Machine-learning estimates, not calculations

According to ML-estimated HSE06, Al on Si's site next to As on O's site in α-quartz SiO2 (P3221) (remark: shallow levels aren't counted) has a +1/0 level relative to the VBM of 2.65 eV. According to ML-predicted HSE06, a single N interstitial in the first coordination shell of a single Sr atom replacing Si in β-Si3N4 (remark: shallow levels aren't counted) has a transition level above valence band (-3/-5) of 4.64 eV. At the ML-estimated HSE06 level, substitutional Bi on the Si site immediately neighbouring the Ag_Si substitutional defect in silicon (remark: shallow levels aren't counted) shows a +1/0 level relative to the VBM of 0.33 eV. At the estimated HSE06 level, Ta substituting for Hf immediately neighbouring a single B atom replacing Zr in Hf0.5Zr0.5O2 in hafnia's polar orthorhombic form, with Hf and Zr in alternate (001) planes (remark: shallow levels aren't counted) shows a transition level above valence band (0/-1) of 4.88 eV. At the ML-estimated HSE06 level, P substituting for Al beside a Mn atom occupying an Al site in wurtzite AlN (P63mc) (remark: shallow levels aren't counted) shows a ε(-1/-2) referenced to the valence band edge of 5.36 eV. According to ML-estimated HSE06, a complex of Cd replacing a Si atom and Si substituting for C in 4H-SiC (P63mc) (remark: shallow levels aren't counted) has a +3/+2 ionization level above the VBM of 0.12 eV. At the estimated HSE06 level, a Cu_i interstitial beside Na replacing a Hf atom in HfO2 (Pca21) (remark: shallow levels aren't counted) shows a -1/-2 charge-state transition energy above the VBM of 3.12 eV. At the surrogate HSE06 level, the 1NN complex of Ag substituting for La with the Mn_i defect in A-La2O3 (remark: shallow levels aren't counted) shows a -1/-2 thermodynamic level (from VBM) of 3.9 eV. At the estimated HSE06 level, a nearest-neighbor pair of a Li_i interstitial and B replacing a N atom in h-BN (P63/mmc) (remark: shallow levels aren't counted) shows a transition level above valence band (+1/0) of 1.84 eV. At the ML-predicted HSE06 level, Al on Ti's site next to Zr on Ti's site in anatase (TiO2) (remark: shallow levels aren't counted) shows a +1/0 ionization level above the VBM of 0.7 eV. At the estimated HSE06 level, the F_O substitutional defect directly beside substitutional C on the O site in rutile SnO2 (remark: shallow levels aren't counted) shows a +5/+3 ionization level above the VBM of 1.11 eV. At the ML-estimated HSE06 level, C occupying one Ga site and Ta on the Ga sublattice on neighbouring sites in wurtzite GaN (remark: shallow levels aren't counted) shows a transition level for +1/0 relative to the VBM of 3.01 eV.